Machine-learning estimates, not calculations

| Compound | Method | Remark | Work of separation [J/m²] |
|---|---|---|---|
| P63/mmc Mo2GaC(10-10) on Fm-3m PbTe(110) | estimated r2SCAN+rVV10 | this method failed a lab check: work of separation | 0.8 |